Wherever a method is named below, the value is a machine-learned estimate of what it would give, not a calculation or measurement. Some random noise has been added.

Within the surrogate r2SCAN approximation, the segregation energy for an extra Zn atom between lattice sites where tungsten disilicide meets silicon (100) (remark: an idealized interface) takes the value -2.3 eV.
The predicted dopant segregation energy (best interface site relative to the semiconductor interior, negative if the interface is preferred) for Sb on a host lattice site located at the silicon (100)/platinum digermanide boundary (remark: an idealized interface), using surrogate r2SCAN, is about -0.9 eV.
Going by surrogate r2SCAN, the interfacial segregation energy for C on a host lattice site sitting between the niobium-germanium film and the silicon (111) surface (remark: an idealized interface) should be -0.4 eV.
If you need the segregation energy per dopant atom for trinickel silicide on germanium (100) with one Sc atom in an interstitial position at the interface (remark: an idealized interface), surrogate r2SCAN gives about -2.7 eV.
